Surrogate-model predictions

Formula  Method  Remark  Work of separation [J/m²]
film of full-Heusler Co2FeAl (100) on tetragonal Ba2OTe (001)  ML-r2SCAN+rVV10  this method failed a lab check: work of separation  0.98
film of anti-Ruddlesden-Popper Na4OI2 (001) on monoclinic TaON (11-1)  ML-r2SCAN+rVV10  -  0.32
Ba (110) bonded to Ti-terminated Ti2SC (0001) (211 MAX structure)  ML-r2SCAN+rVV10  this method has passed no lab check, and failed one on pairs that react  1.68
film of tetragonal Sn (110) on cubic Ge (100)  ML-r2SCAN+rVV10  this method failed a lab check: work of separation  1.42
film of hexagonal Sc5Ge3 (0001) on hexagonal Zn (0001)  ML-r2SCAN+rVV10  -  2.22
Sr(111) on Mo-ended Mo3Si(001) (A15 structure)  ML-r2SCAN+rVV10  this method has passed no lab check, and failed one on pairs that react  1.93
film of NaCl-type TbAs (100) on body-centered cubic Nb (100)  ML-r2SCAN+rVV10  -  2.45
film of rhombohedral Ni3C (10-14) on orthorhombic Ag2SO4 (011)  ML-r2SCAN+rVV10  this method failed a lab check: work of separation  2.07
film of rutile-type IrO2 (101) on tetragonal CdSnP2 (110)  ML-r2SCAN+rVV10  this method failed a lab check: work of separation  1.76
film of tetragonal CuAlSe2 (110) on monoclinic SrNb2O6 (010)  ML-r2SCAN+rVV10  -  0.8
film of monoclinic Pt3Si (110) on trigonal Ti2O (10-10)  ML-r2SCAN+rVV10  -  5.31
film of orthorhombic LaRh (010) on α-Th (110)  ML-r2SCAN+rVV10  -  2.02
P4/nmm PaAs2(001) on P63/mmc InGaO3(0001)  ML-r2SCAN+rVV10  this method failed a lab check: work of separation  1.85
film of face-centered cubic Rh (100) on cubic HfC (100)  ML-r2SCAN+rVV10  -  3.77
film of orthorhombic PdGe (101) on trigonal TiS2 (0001)  ML-r2SCAN+rVV10  this method failed a lab check: work of separation  1
film of t-ZrO2 (101) on tetragonal SrMoO4 (101)  ML-r2SCAN+rVV10  -  0.82
film of cubic NiAl (110) on cubic YPd3 (110)  ML-r2SCAN+rVV10  -  3.65
film of cubic NbN (100) on H-phase Ti2AlN (0001)  ML-r2SCAN+rVV10  -  4.11
film of hexagonal Ru (10-11) on monoclinic In2Ge2O7 (110)  ML-r2SCAN+rVV10  this method failed a lab check: work of separation  2.02
I4/mmm Y2BiO2(101) on R-3c TeO3(11-20)  ML-r2SCAN+rVV10  this method failed a lab check: work of separation  3.55
film of HfO2 (001) [Pbca] on cubic RbI (100)  ML-r2SCAN+rVV10  -  0.48
Fm-3m DyH2(111) on Fddd RuGa2(001)  ML-r2SCAN+rVV10  this method failed a lab check: work of separation  2.22
film of rhombohedral CdCN2 (11-20) on hexagonal InN (10-10)  ML-r2SCAN+rVV10  -  1.63
film of hexagonal SrAg5 (0001) on hexagonal WC (10-10)  ML-r2SCAN+rVV10  -  2.61
P6/mmm TaB2(10-11) on I-42d AgInSe2(110)  ML-r2SCAN+rVV10  this method failed a lab check: work of separation  1.14
film of hexagonal WB2 (0001) on tetragonal CuAl2 (101)  ML-r2SCAN+rVV10  -  4.19
film of orthorhombic Ni2Si (101) on tetragonal Pd4S (110)  ML-r2SCAN+rVV10  -  3.75
film of tetragonal PtS (112) on rhombohedral RbTbSe2 (11-20)  ML-r2SCAN+rVV10  -  0.97
film of NaCl-type ErAs (100) on cubic HfN (100)  ML-r2SCAN+rVV10  -  1.52
film of hexagonal MoN (10-11) on tetragonal Pt2Si (112)  ML-r2SCAN+rVV10  -  2.69
film of tetragonal Ba2Nb5O9 (001) on cubic LaSb (100)  ML-r2SCAN+rVV10  -  0.81
film of cubic NbN (100) on tetragonal CuInS2 (110)  ML-r2SCAN+rVV10  this method failed a lab check: work of separation  1.16